README: all listed values are machine-learned estimates of what the stated method would give and should not be cited as calculations or measurements. Some random noise has been added.

The ML-predicted DFT-r2SCAN value of the bulk-to-interface transfer energy (dopant energy at the best interface site minus that in the semiconductor) for one Mo atom in an interstitial position located at the Si(111)/WNi4 (relaxed from COD 1523560) boundary (remark: an idealized interface) is -2.3 eV.
Entry for Ta at an interstitial site at the boundary between Si(001) and a film of MgIn (remark: an idealized interface): ML-predicted DFT-r2SCAN bulk-to-interface segregation energy = -1.7 eV.
Property: segregation energy (best interface site versus semiconductor bulk, negative values favour pile-up); system: substitutional Ga on the Si site at the interface that Si(110) forms with ZrGa (remark: an idealized interface); ML-predicted DFT-r2SCAN value: about -0.8 eV.
We consider one Sc atom in an interstitial position at the interface of a-Ti0.8B0.2O1.63N0.18 on SiGe(001) (remark: an idealized interface; a learned potential made the glass), for which the ML-predicted DFT-r2SCAN interfacial segregation energy is about -5.1 eV.
For one Sb atom in place of a host Si atom placed at the Zr3Au-on-Si(110) interface (remark: an idealized interface), ML-predicted DFT-r2SCAN gives the interfacial dopant segregation energy as about -1.0 eV.
Here the segregation energy (minimum dopant energy over interface sites minus its energy within the semiconductor) for an interface between ZrGe2 and Ge(111) containing a single C interstitial (remark: an idealized interface) is given by ML-predicted DFT-r2SCAN as -2.29 eV.
Method: ML-predicted DFT-r2SCAN; property: interface segregation energy (lowest-energy interface site minus semiconductor bulk site); structure: a substitutional Bi atom where RuO2 (rutile type) meets SiGe(110) (remark: an idealized interface); value: about -1.1 eV.
Checked the ML-predicted DFT-r2SCAN segregation energy per dopant atom for a single Li interstitial located at the Si(001)/a-TaYO4 boundary (remark: an idealized interface; a learned potential made the glass) and got about -2.0 eV.
The solute segregation energy (energy with the dopant at its preferred interface site less that with it in the semiconductor) obtained with ML-predicted DFT-r2SCAN for substitutional Zn on the Si site at the junction of Lu (hcp) and SiGe(001) (remark: an idealized interface) is about -0.8 eV.
The value we adopt for the ML-predicted DFT-r2SCAN bulk-to-interface segregation energy of an interface between Sr5Ge3 and Si(110) containing B on the Si sublattice (remark: an idealized interface) is -0.21 eV.
The ML-predicted DFT-r2SCAN data give the interface segregation energy (lowest-energy interface site minus semiconductor bulk site) for substitutional Zn on the Si site at the junction of Pt2Si and SiGe(110) (remark: an idealized interface) as -0.6 eV.
Evaluating the best-site segregation energy for an interstitial Ti atom located at the Si(111)/VGe2 (CrSi2 type) boundary (remark: an idealized interface) with ML-predicted DFT-r2SCAN gives about -1.81 eV.
At the ML-predicted DFT-r2SCAN level, the segregation energy for an interface between W (bcc) and Si(111) containing substitutional Be on the Si site (remark: an idealized interface) is -1.40 eV.
